Surrogate-model predictions

Compound  Space group  System  Method  Remark  Result
4H-SiC  -  complex of interstitial F and the V_C defect at nearest-neighbour separation  estimated HSE06  shallow levels aren't counted  transition level above valence band (+3/+2) 0.43 eV
diamond-cubic Ge  Fd-3m  interstitial Co next to interstitial Cu  ML-predicted HSE06  -  pair binding energy at total charge +2 -0.13 eV
monoclinic HfO2  -  magnesium substituting for hafnium paired with an oxygen interstitial  ML-estimated HSE06  -  binding energy for Mg_Hf(-2) + O_i(-2) → Mg_Hf–O_i(-4) -0.52 eV
zinc-blende GaAs  -  Be_Ga-W_Ga complex  ML-predicted HSE06  shallow levels aren't counted  (+1/0) level measured from the valence band maximum 0.65 eV
C-type Y2O3  -  C on Y's site next to Ta on Y's site  estimated HSE06  -  fixed-charge binding energy for C_Y(-1) + Ta_Y(+1) → C_Y–Ta_Y(0) 1.78 eV
α-quartz SiO2  -  C replacing an O atom paired with an extra, interstitial O atom  estimated HSE06  -  fixed-charge binding energy (q = -4) -2.24 eV
α-Al2O3  -  V_O-Cu_i pair  estimated HSE06  shallow levels aren't counted  charge transition level (+2/+1) below the conduction band minimum 5.1 eV
rutile GeO2  P42/mnm  interstitial Ni next to Si substituting for O  ML-HSE06  shallow levels aren't counted  +1/0 ionization level above the VBM 2.47 eV
GaN  -  B on interstitial sites [-1], wurtzite  ML-estimated r2SCAN  -  migration barrier 1.68 eV
monoclinic ZrO2  -  Lu replacing a Zr atom paired with Si replacing a Zr atom  surrogate HSE06  -  energy released by the reaction Lu_Zr(-1) + Si_Zr(0) → Lu_Zr–Si_Zr(-1) 0.34 eV
Pt  Fm-3m  N_Pt + V_Pt complex, fcc  surrogate r2SCAN  -  migration barrier 0.77 eV
C  Fd-3m  O on C's site next to Se on C's site  surrogate HSE06  -  energy lowering upon pairing, O_C(0) + Se_C(+1) → O_C–Se_C(+1) 4.15 eV